Surrogate-model predictions

monoclinic ordered Hf0.5Zr0.5O2 (Pc), Zn_Hf–In_Hf, an ordered alloy / surrogate HSE (remark: shallow levels aren't counted) / transition level above valence band (+1/0) 0.57 eV
alpha-SnO (P4/nmm), Cl_i–Mg_Sn / estimated HSE (remark: shallow levels aren't counted) / transition level above valence band (+1/-1) 0.23 eV
rutile TiO2 (P42/mnm), F on O's site next to interstitial Mn / ML-predicted HSE (remark: shallow levels aren't counted) / transition level above valence band (+3/+2) 2.26 eV
Si, Pd_Si–Au_Si / ML-predicted HSE (remark: shallow levels aren't counted) / transition level above valence band (-1/-2) 1.08 eV
A-La2O3, Co_i–Vac_La / ML-HSE (remark: shallow levels aren't counted) / transition level above valence band (-1/-2) 3.17 eV
orthorhombic HfO2 (Pca21), pair made of vanadium at an interstitial site and a beryllium-for-hafnium substitution / ML-predicted HSE (remark: shallow levels aren't counted) / transition level above valence band (+1/0) 3.35 eV
h-BN (P63/mmc), Cl on N's site next to a vacancy of N / surrogate HSE (remark: shallow levels aren't counted) / transition level above valence band (+3/+2) 0.98 eV
AlN, Zn_Al–Ta_Al / ML-HSE (remark: shallow levels aren't counted) / transition level above valence band (0/-1) 4.92 eV
InP, B_In–As_In / ML-HSE (remark: shallow levels aren't counted) / transition level above valence band (+2/+1) 0.58 eV
β-Ga2O3, Cr_i–Vac_Ga / ML-estimated HSE (remark: shallow levels aren't counted) / transition level above valence band (0/-1) 2.22 eV
m-ZrO2, Ga_Zr–Ba_Zr / ML-estimated HSE (remark: shallow levels aren't counted) / transition level above valence band (0/-1) 0.84 eV
cassiterite (SnO2), La_Sn–Ba_Sn / estimated HSE (remark: shallow levels aren't counted) / transition level above valence band (0/-1) 1.09 eV